{"formula": "AlRuPS", "sg": "Pmn2_1", "xc": "ML-r2SCAN meta-GGA", "cell volume per atom [A^3/atom]": 17}